A fitted model's guesses for possibly hypothetical materials (not simulated directly).

## PtCoO2(01-12) on Li2CeN2(0001)
ML-r²SCAN+rVV10 with HSE06 band edges results
remark: this method failed a lab check
electron barrier: 1.8 eV

## Ru2B3(10-11) on NiF2(100)
ML-r²SCAN+rVV10 with HSE06 band edges results
remark: this method failed a lab check
electron barrier: 2.8 eV

## R-3m Y2C(0001) on F-43m SiGe(110)
ML-r²SCAN+rVV10 with HSE06 band edges results
remark: this method failed a lab check
electron barrier: 0.7 eV

## P6/mmm NbAu2(10-10) on F-43m ScSb(110)
ML-r²SCAN+rVV10 with HSE06 band edges results
remark: this method failed a lab check
electron barrier: 0.7 eV

## LaRh2(110) on Sb2S3(100)
ML-r²SCAN+rVV10 with HSE06 band edges results
remark: this method failed a lab check
electron barrier: 0.7 eV

## Ti2AlN(0001) on Ba2ZnSb2(011)
ML-r²SCAN+rVV10 with HSE06 band edges results
remark: this method failed a lab check
electron barrier: 0.2 eV

## Nb3S4(10-10) on Cu2HgSiSe4(010)
ML-r²SCAN+rVV10 with HSE06 band edges results
remark: this method failed a lab check
electron barrier: 0.2 eV

## Mn3Ga(001) on CaF2(111)
ML-r²SCAN+rVV10 with HSE06 band edges results
remark: this method failed a lab check
electron barrier: 2.7 eV

## AuSn(10-11) on CaMnO3(010)
ML-r²SCAN+rVV10 with HSE06 band edges results
remark: this method failed a lab check
electron barrier: -0.1 eV

## R-3m PtCoO2(0001) on Fm-3m LiH(100)
ML-r²SCAN+rVV10 with HSE06 band edges results
remark: this method failed a lab check
electron barrier: 0.5 eV

## MnAl(001) on CsAu(110)
ML-r²SCAN+rVV10 with HSE06 band edges results
remark: this method failed a lab check
electron barrier: -0.1 eV

## HoTe(100) on HfS2(0001)
ML-r²SCAN+rVV10 with HSE06 band edges results
remark: this method failed a lab check; 4f levels left out
electron barrier: 0.2 eV

## R-3m PdCoO2(0001) on I4/mmm Ba2SnO4(001)
ML-r²SCAN+rVV10 with HSE06 band edges results
remark: this method failed a lab check
electron barrier: 1.2 eV

## YZn(110) on BP(110)
ML-r²SCAN+rVV10 with HSE06 band edges results
remark: this method failed a lab check
electron barrier: 1.2 eV

## P63/mmc Cr2AlC(0001) on F-43m SiC(110)
ML-r²SCAN+rVV10 with HSE06 band edges results
remark: this method failed a lab check
electron barrier: 0.5 eV

## P4/mmm TiAlN2(001) [rock salt (100)] on P42/nmc ZrO2(001)
ML-r²SCAN+rVV10 with HSE06 band edges results
remark: this method failed a lab check
electron barrier: 0.8 eV

## Dy(0001) on perovskite CaSnO3(010), coincidence cell 3
ML-r²SCAN+rVV10 with HSE06 band edges results
remark: this method failed a lab check; 4f levels left out
electron barrier: 0.0 eV

## YSb(100) on AgScSe2(10-14)
ML-r²SCAN+rVV10 with HSE06 band edges results
remark: this method failed a lab check
electron barrier: 0.6 eV

## PtAl(100) on AlGaAs2(001) [zincblende (100)]
ML-r²SCAN+rVV10 with HSE06 band edges results
remark: this method failed a lab check
electron barrier: 1.1 eV

## Pm-3m TmMg(100) on P-3m1 BaMg2Sb2(10-11)
ML-r²SCAN+rVV10 with HSE06 band edges results
remark: this method failed a lab check; 4f levels left out
electron barrier: 0.0 eV

## Pnma PtSi(101) on Immm Na2PtO2(010)
ML-r²SCAN+rVV10 with HSE06 band edges results
remark: this method failed a lab check
electron barrier: 1.8 eV

## Fm-3m NdSb(100) on P-421m AgYTe2(101)
ML-r²SCAN+rVV10 with HSE06 band edges results
remark: this method failed a lab check; 4f levels left out
electron barrier: 0.6 eV

## SrSn2As2(0001) on Mg3NF3(100)
ML-r²SCAN+rVV10 with HSE06 band edges results
remark: this method failed a lab check
electron barrier: 2.9 eV

## Pd(111) on In2Si2O7(110)
ML-r²SCAN+rVV10 with HSE06 band edges results
remark: this method failed a lab check
electron barrier: 1.4 eV

## NdTe(100) on ZnIn2Te4(001), coincidence cell 2
ML-r²SCAN+rVV10 with HSE06 band edges results
remark: this method failed a lab check; 4f levels left out
electron barrier: 0.4 eV

## Au(111) on ZnCr2O4(111), coincidence cell 3
ML-r²SCAN+rVV10 with HSE06 band edges results
remark: this method failed a lab check
electron barrier: 2.5 eV

## V8N(100) on LiI(110)
ML-r²SCAN+rVV10 with HSE06 band edges results
remark: this method failed a lab check
electron barrier: 1.4 eV

## Pd3Sn(100) on Ba2TiO4(001)
ML-r²SCAN+rVV10 with HSE06 band edges results
remark: this method failed a lab check
electron barrier: 3.3 eV

## TiC(100) on Sc2O3(100)
ML-r²SCAN+rVV10 with HSE06 band edges results
remark: this method failed a lab check
electron barrier: 2.3 eV

## Ni3Si(100) on BiGaO3(001)
ML-r²SCAN+rVV10 with HSE06 band edges results
remark: this method failed a lab check
electron barrier: 0.9 eV

## Ru4Si3(001) on Cs2O(0001)
ML-r²SCAN+rVV10 with HSE06 band edges results
remark: this method failed a lab check
electron barrier: 1.6 eV

## Co2MnSi(111) on MgO2H2(0001)
ML-r²SCAN+rVV10 with HSE06 band edges results
remark: this method failed a lab check
electron barrier: 2.0 eV